Estimates, from a fitted model

# ML-estimated electron work function [electron volts]; ML-estimated Debye temperature [K]
BaCo0.06As2Fe1.94 | 3.16 296
As0.95P0.05IO | 5.11 155
Bi6Sn3Cr2Te15 | 4.89 157
VRuS4 | 5.45 336
BaCd6 | 3.67 199
Hg3EuKS5 | 4.71 166
Pd0.8Mg0.2 | 4.78 287
TlIn0.29Sb0.71Te2 | 4.78 155
HfC0.85N0.15 | 3.78 542
Zr5O8 | 3.36 542
Pr0.94Gd0.06B5.87 | 3.01 663
Sb2ScTe4 | 5.07 186
P4332 SrSi1.98Ga0.02 | 3.48 374
niobium monoselenide | 4.39 354
ErSeCl | 4.95 197
Cd4Si3S10 | 5.32 259
Li2CoSb | 3.87 313
cubic Tm0.3K0.7B6 (Pm-3m) | 2.68 793
BeSnH5C2Br3 | 4.75 170
Ce2H4C7 | 3.13 343
La0.38Ca0.62B6 | 2.68 905
TlBi0.4As0.6Se2 | 4.93 160
ZrS0.45Se1.55 | 5.29 227
Pd5In2Tm2 | 4.05 242